{"formula": "hexagonal Au6CaSiSb3", "sg": "P-6m2", "xc": "ML-DFT (r2SCAN)", "cohesive energy with spin-orbit coupling [eV/atom]": 3.46}
{"formula": "hexagonal PbHgYb", "sg": "P-62m", "xc": "ML-DFT (r2SCAN)", "sunlight absorbed by an opaque piece [%]": 37.5}
{"formula": "rhombohedral ZnMg4Se5", "sg": "R3m", "xc": "ML-r2SCAN+rVV10 and r2SCAN", "largest longitudinal g [mV m/N]": 72}
{"formula": "orthorhombic RuErSi", "sg": "Pnma", "xc": "ML-DFT (r2SCAN)", "states at Fermi level [per eV per atom]": 0.75}
{"formula": "monoclinic Fe4Be4As3NO20", "sg": "P21", "xc": "ML-r2SCAN+U and HSE06", "largest thickness coupling k2 [%]": 0.50}
{"formula": "cubic Zn3Zr3Ge", "sg": "Fd-3m", "xc": "ML-DFT (r2SCAN)", "absorption of a small sphere in water (700 to 1350 nm) [μm²/μm³]": 5.46}
{"formula": "orthorhombic Al2GeSiP2O12", "sg": "Cmm2", "xc": "ML-DD-r2SCANH with spin-orbit coupling", "excess of the least direct gap over the band gap by DD-r2SCANH [eV]": 0.002}
{"formula": "tetragonal NbYGe", "sg": "P4/nmm", "xc": "ML-DFT (r2SCAN)", "interband ε2 (2 eV)": 19.7}